Machine-learning estimates (not calculations).

Compound, Method, Electron Schottky barrier [eV]
film of CuPd (110) on BaSO4 (100), ML-r²SCAN+rVV10 with HSE06 band edges, 3.7